formula	space group	case	theory	close anti-site pair energy [eV]
MgGeAs$_2$ (magnesium germanium arsenide)	I$\bar{4}$2d, No. 122	magnesium–germanium anti-site defect pair, charge: 0	ML-r²SCAN	1.3
TiZrSi$_2$	Pbam, No. 55	titanium–silicon anti-site defect pair, charge: 0	ML-r²SCAN	3.2